To the reader: each result here is what a machine-learned model estimates the named functional would give, not a calculation or measurement. Some random noise has been added.

[ML-predicted r2SCAN] The segregation energy per dopant atom for one B atom in an interstitial position at the boundary between SiGe(110) and a film of Hf₂Au (remark: an idealized interface) is -4.05 eV.
For Re(0001) on MoC(10-10) (tungsten carbide type) with 0.75 ML of Zr trapped beneath the film (remark: this method has passed no lab check, and failed one on pairs that react), the separation energy per unit area (after relaxation, impurity kept on the side that minimizes the energy) expected from ML-predicted r2SCAN+rVV10 is 5.04 J m⁻².
If ML-predicted r2SCAN is used for one Cu atom in an interstitial position at the interface between Al and Ge(001) (remark: an idealized interface), the resulting interface segregation energy (lowest-energy interface site minus semiconductor bulk site) is about -1.8 eV.
The binding energy Eb (energy cost of separating the pair) for neutral pair from neutral constituents that ML-predicted HSE06 assigns to the (V_O + Sb_Zr) complex in HfZrO₄ (Pc, #7, compositionally ordered alloy) is about 1.6 eV.
